formula & symmetry & case & method & ionization energy [eV] \\
\hline
ScInS2 & P63/mmc & (10-12) surface, from the bulk band edges & ML-HSE & 4.4 \\